{"compound": "amorphous Bi82Mg13Zr5 oxynitride with 44% N", "method": "ML-r2SCAN+rVV10", "remark": "a learned potential made the glass", "Young's modulus (Y) [GPa]": 50.8}
{"compound": "As4Te30Se66 glass (at.%)", "method": "ML-r2SCAN+rVV10", "remark": "a learned potential made the glass", "Young's modulus (Y) [GPa]": 14.8}
{"compound": "amorphous Hf44La29Sr18Zr9 oxide", "method": "ML-r2SCAN+rVV10", "remark": "a learned potential made the glass", "Young's modulus (Y) [GPa]": 99}
{"compound": "non-crystalline Fe65Y24Zn11 (at.%)", "method": "ML-r²SCAN", "remark": "a learned potential made the glass; the modulus is about 15% above a fully relaxed glass's", "Young's modulus (Y) [GPa]": 78}
{"compound": "amorphous Si60B29Al11 oxynitride with 44% N", "method": "ML-r2SCAN+rVV10", "remark": "a learned potential made the glass", "Young's modulus (Y) [GPa]": 124}
{"compound": "Mg35Te65 glass (at.%)", "method": "ML-r2SCAN+rVV10", "remark": "a learned potential made the glass", "Young's modulus (Y) [GPa]": 29.8}
{"compound": "amorphous Zr95Si5 oxide", "method": "ML-r2SCAN+rVV10", "remark": "a learned potential made the glass", "Young's modulus (Y) [GPa]": 137}
{"compound": "(GeO2)0.483(SiO2)0.393(Ga2O3)0.124 glass", "method": "ML-r2SCAN+rVV10", "remark": "a learned potential made the glass", "Young's modulus (Y) [GPa]": 55}
{"compound": "Al30C23N26H21 glass (at.%, ρ = 2.093 g/cm³)", "method": "ML-r2SCAN+rVV10", "remark": "a learned potential made the glass", "Young's modulus (Y) [GPa]": 159}
{"compound": "Co98H2 glass (at.%, ρ = 2.312 g/cm³)", "method": "ML-r2SCAN+rVV10", "remark": "a learned potential made the glass", "Young's modulus (Y) [GPa]": 182}
{"compound": "Mg3Ge23Se62S12 glass (at.%)", "method": "ML-r2SCAN+rVV10", "remark": "a learned potential made the glass", "Young's modulus (Y) [GPa]": 13.9}
{"compound": "Si36B19C33Te12 glass (at.%, ρ = 2.914 g/cm³)", "method": "ML-r2SCAN+rVV10", "remark": "a learned potential made the glass", "Young's modulus (Y) [GPa]": 218}
{"compound": "(Nb2O5)0.307(SrO)0.571(La2O3)0.121 glass", "method": "ML-r2SCAN+rVV10", "remark": "a learned potential made the glass", "Young's modulus (Y) [GPa]": 63}
{"compound": "amorphous Hf64Zr18Nb18 oxide", "method": "ML-r2SCAN+rVV10", "remark": "a learned potential made the glass", "Young's modulus (Y) [GPa]": 136}
{"compound": "Al0.38Ba0.24Si0.21La0.17O0.52N0.64 glass", "method": "ML-r2SCAN+rVV10", "remark": "a learned potential made the glass", "Young's modulus (Y) [GPa]": 91}
{"compound": "(TiO2)0.76(Nb2O5)0.17(SiO2)0.07 glass", "method": "ML-r2SCAN+rVV10", "remark": "a learned potential made the glass", "Young's modulus (Y) [GPa]": 101}
{"compound": "Ge17Si39S44 glass (at.%)", "method": "ML-r2SCAN+rVV10", "remark": "a learned potential made the glass", "Young's modulus (Y) [GPa]": 39.1}
{"compound": "(BaO)0.49(SiO2)0.469(Al2O3)0.042 glass", "method": "ML-r2SCAN+rVV10", "remark": "a learned potential made the glass", "Young's modulus (Y) [GPa]": 53}
{"compound": "(ZnO)0.78(GeO2)0.18(TeO2)0.04 glass", "method": "ML-r2SCAN+rVV10", "remark": "a learned potential made the glass", "Young's modulus (Y) [GPa]": 83}
{"compound": "amorphous C74H14B12 at 1.926 g/cm³", "method": "ML-r2SCAN+rVV10", "remark": "a learned potential made the glass", "Young's modulus (Y) [GPa]": 186}
{"compound": "amorphous Si83Nb12Zn5 oxide", "method": "ML-r2SCAN+rVV10", "remark": "a learned potential made the glass", "Young's modulus (Y) [GPa]": 61}
{"compound": "N30Si70 glass (ρ = 2.402 g/cm³)", "method": "ML-r2SCAN+rVV10", "remark": "a learned potential made the glass", "Young's modulus (Y) [GPa]": 142}
{"compound": "amorphous Zr45Fe45Ta10", "method": "ML-r²SCAN", "remark": "a learned potential made the glass; the modulus is about 15% above a fully relaxed glass's", "Young's modulus (Y) [GPa]": 86}
{"compound": "HfO2–TiO2–ZrO2 glass (49 mol% HfO2, 27 mol% TiO2, 24 mol% ZrO2)", "method": "ML-r2SCAN+rVV10", "remark": "a learned potential made the glass", "Young's modulus (Y) [GPa]": 140}
{"compound": "Hf0.83La0.17O1.49N0.28 glass", "method": "ML-r2SCAN+rVV10", "remark": "a learned potential made the glass", "Young's modulus (Y) [GPa]": 136}
{"compound": "amorphous Fe64Zr29B7 oxide", "method": "ML-r2SCAN+rVV10", "remark": "a learned potential made the glass", "Young's modulus (Y) [GPa]": 108}
{"compound": "(P2O5)0.528(TiO2)0.374(Nb2O5)0.098 glass", "method": "ML-r2SCAN+rVV10", "remark": "a learned potential made the glass", "Young's modulus (Y) [GPa]": 64}
{"compound": "(Al2O3)0.439(ZnO)0.561 glass", "method": "ML-r2SCAN+rVV10", "remark": "a learned potential made the glass", "Young's modulus (Y) [GPa]": 122}
{"compound": "La0.71Hf0.19Zr0.1O1.2N0.3 glass", "method": "ML-r2SCAN+rVV10", "remark": "a learned potential made the glass", "Young's modulus (Y) [GPa]": 88}
{"compound": "Fe31Ge17As16S36 glass (at.%)", "method": "ML-r2SCAN+rVV10", "remark": "a learned potential made the glass", "Young's modulus (Y) [GPa]": 54}
{"compound": "Ti45B55 glass (at.%, ρ = 2.251 g/cm³)", "method": "ML-r2SCAN+rVV10", "remark": "a learned potential made the glass", "Young's modulus (Y) [GPa]": 250}
{"compound": "amorphous Co87B10Mo3", "method": "ML-r²SCAN", "remark": "a learned potential made the glass; the modulus is about 15% above a fully relaxed glass's", "Young's modulus (Y) [GPa]": 164}